| compound | theory | electron Schottky barrier [eV] |
|---|---|---|
| Sr(111)–β-gallia-type Ga2O3(100) interface | ML-r²SCAN+rVV10 with HSE06 band edges | -0.23 |
| TiN(001)–LiGaO2(100) interface | ML-r²SCAN+rVV10 with HSE06 band edges | 1.07 |
| Ir(111) on BeAl2O4(100) (olivine structure) | ML-r²SCAN+rVV10 with HSE06 band edges | 5.73 |
| TiN(001)–NaTaO3(001) interface | ML-r²SCAN+rVV10 with HSE06 band edges | -0.02 |
| Pt3Sn(111)–CaO(110) interface | ML-r²SCAN+rVV10 with HSE06 band edges | 2.53 |
| Sr(111) on Hf-ended SrHfO3(101) (orthorhombic perovskite structure) | ML-r²SCAN+rVV10 with HSE06 band edges | 0.85 |
| Ir(001)–Si2N2O(010) interface | ML-r²SCAN+rVV10 with HSE06 band edges | 4.46 |
| AgMg(110) on TiO2(101) (anatase structure) | ML-r²SCAN+rVV10 with HSE06 band edges | 0.09 |
| Ti(0001)–Zr-terminated CaZrO3(010) interface | ML-r²SCAN+rVV10 with HSE06 band edges | 1.28 |
| Pb(001) on LiTaO3(11−20) (lithium niobate structure) | ML-r²SCAN+rVV10 with HSE06 band edges | 0.95 |
| Re(0001)–Cu2O(111) interface | ML-r²SCAN+rVV10 with HSE06 band edges | 1.02 |
| Cu3Au(111)–Mg-terminated KMgF3(001) interface | ML-r²SCAN+rVV10 with HSE06 band edges | 4.85 |
| W(110)–KBr(001) interface | ML-r²SCAN+rVV10 with HSE06 band edges | 1.99 |
| Tl(0001) on KCl(001) (rock salt structure) | ML-r²SCAN+rVV10 with HSE06 band edges | 2.54 |
| NiAl(110)–α-cristobalite-type SiO2(101) interface | ML-r²SCAN+rVV10 with HSE06 band edges | 3.93 |
| Pb(111)–corundum-type In2O3(11−20) interface | ML-r²SCAN+rVV10 with HSE06 band edges | -0.61 |
| Ag(001) on CaCO3(10−14) (calcite structure) | ML-r²SCAN+rVV10 with HSE06 band edges | 3.50 |
| Zn(0001)–CaWO4(001) interface | ML-r²SCAN+rVV10 with HSE06 band edges | 1.05 |
| Tl(0001)–β-silicon nitride-type Si3N4(0001) interface | ML-r²SCAN+rVV10 with HSE06 band edges | 3.62 |
| Mo(110) on MgWO4(−111) (wolframite structure) | ML-r²SCAN+rVV10 with HSE06 band edges | 0.79 |
| Sb(0001) on TiO2(110) (brookite structure) | ML-r²SCAN+rVV10 with HSE06 band edges | 0.55 |
| Cr(110) on ZnAl2O4(001) (spinel structure) | ML-r²SCAN+rVV10 with HSE06 band edges | 2.00 |
| Tl(0001)–YAlO3(100) interface | ML-r²SCAN+rVV10 with HSE06 band edges | 2.99 |
| Cr(110) on CuAlO2(01−12) (delafossite structure) | ML-r²SCAN+rVV10 with HSE06 band edges | 1.71 |